Learned estimates of DFT results for possibly hypothetical materials (not simulated directly):

Task: estimate the ML-r²SCAN result for ZnTl₄Sb₄O in R3m, No. 160.
Answer: optical polarizability 56.6 Å³ per formula unit

Task: estimate the ML-PBEsol+U result for Sr3CaIrO6 in C2/c.
Answer: optical polarizability 21.4 Å³ per formula unit

Q: What does ML-HSE06 give for GeAgScTe3 in P21/m?
A: The optical polarizability is 33.1 Å³ per formula unit.

Task: estimate the ML-HSE06 result for C₁₅H₁₅ClN₄O₄ in P1̄, No. 2.
Answer: optical polarizability 32.0 Å³ per formula unit

Q: What does ML-r2SCAN+rVV10 and HSE06 give for C₄H₆MgO₅ in Pmn2₁, No. 31?
A: The optical polarizability is 11.0 Å³ per formula unit.

Task: estimate the ML-HSE06 result for Li4CrPaO6 in C2.
Answer: optical polarizability 13.9 Å³ per formula unit

Q: What does ML-r²SCAN give for Ga₃InO₆ (gallium indium oxide) in Pcca, No. 54?
A: The optical polarizability is 13.5 Å³ per formula unit.

Q: What does ML-r²SCAN give for Sc₃NS₃ in Pnma, No. 62?
A: The optical polarizability is 21.0 Å³ per formula unit.

Q: What does ML-r²SCAN give for YBi₂S₄Cl in P4/mmm, No. 123?
A: The optical polarizability is 34.8 Å³ per formula unit.

Q: What does ML-r2SCAN and r2SCAN+rVV10 give for Sr₃AlAs₃ (strontium aluminum arsenide) in Cmce, No. 64?
A: The optical polarizability is 32.6 Å³ per formula unit.

Task: estimate the ML-r2SCAN+U and HSE06 result for Ba4Sr2Co3BrCl2O9 in P-1.
Answer: optical polarizability 44.3 Å³ per formula unit

Q: What does ML-PBEsol+U give for MnP₄O₁₂ in C2/c, No. 15?
A: The optical polarizability is 23.0 Å³ per formula unit.

Task: estimate the ML-HSE06 result for ZnCuVO₄ (zinc copper vanadium oxide) in C2/m, No. 12.
Answer: optical polarizability 11.6 Å³ per formula unit

Task: estimate the ML-HSE06 result for La(OH)₂I in P2₁/m, No. 11.
Answer: optical polarizability 11.2 Å³ per formula unit

Task: estimate the ML-HSE06 result for BaMnO₂ (barium manganese oxide) in C2/c, No. 15.
Answer: optical polarizability 8.4 Å³ per formula unit

Task: estimate the ML-HSE06 result for LiNdSe2 in R-3m.
Answer: optical polarizability 14.8 Å³ per formula unit